To the reader: each result here is what a machine-learned model estimates the named functional would give, not a calculation or measurement. Some random noise has been added.

For the association energy for neutral pair from neutral constituents (isolated defects minus complex) of the C_{O}–Nb_{La} pair in rhombohedral AlLaO3 (R-3c, no. 167), ML-estimated DFT-HSE06 yields 5.31 eV.
For a Sb atom occupying a C lattice site neighboring a Te atom occupying a C lattice site (Sb<sub>C</sub>–Te<sub>C</sub>) in 4H-SiC, the ML-estimated DFT-HSE06 binding energy E<sub>b</sub> (neutral pair from neutral constituents, positive = bound) is about 0.44 eV.
In the case of a sodium–vacancy defect pair (Na<sub>i</sub>–V<sub>Si</sub>) in β-trisilicon tetranitride, the binding energy E<sub>b</sub> (neutral defects, energy released on pairing) from ML-estimated DFT-HSE06 is 5.1 eV.
Next is the chromium–manganese complex (Cr_{Sn}–Mn_{i}) in rutile stannic oxide (P42/mnm, No. 136), where ML-estimated DFT-HSE06 puts the E_b for neutral pair from neutral constituents (> 0 is attractive) at 3.7 eV.
The ML-estimated DFT-HSE06 functional places the pair binding energy (energy cost of separating the pair) for neutral defects for Znᵢ–S_O in sinoite (Si₂N₂O) at about 0.6 eV.
As for Fe substituting for W neighboring a S-site vacancy in tungstenite (WS2) (No. 194), the E_bind (positive if bound) for neutral defects with ML-estimated DFT-HSE06 comes out at about 1.5 eV.
As for a bromine substitutional on oxygen next to ruthenium at an interstitial site (Br_{O}–Ru_{i}) in hexagonal La2O3 (P-3m1, trigonal), the Eb (isolated defects minus complex) for neutral defects with ML-estimated DFT-HSE06 comes out at -0.7 eV.
This section concerns Co on the B site adjacent to a Zr interstitial defect in cubic boron arsenide (F4̄3m, cubic), whose binding energy of the complex (> 0 is attractive) for neutral defects in ML-estimated DFT-HSE06 is 1.68 eV.
Going by ML-estimated DFT-HSE06, the neutral binding energy (referenced to the two isolated neutral defects, positive if pairing is favoured) for an extra Li atom on the monolayer and the Br-on-S substitution on neighbouring sites in ML WS$_{2}$ should be 1.1 eV.
Result for Au_Zr-W_i in tetragonal ZrSiO4 (I41/amd), ML-estimated DFT-HSE06 level, binding energy E_b (> 0 is attractive) for neutral defects: about 8.08 eV.
For Al on In's site next to Se on P's site in zinc-blende InP (F-43m), we find the ML-estimated DFT-HSE06 binding energy (positive if they attract) (between neutral defects) to be 0.2 eV.
The predicted association energy for neutral defects (positive if bound) for a defect pair of a germanium dopant on a nitrogen site and a scandium dopant on a nitrogen site in sinoite (disilicon dinitride oxide), using ML-estimated DFT-HSE06, is 1.7 eV.
Within ML-estimated DFT-HSE06, the binding energy Eb for neutral defects (positive if bound) for the Se_O-N_O complex in zinc oxide comes to about -0.13 eV.
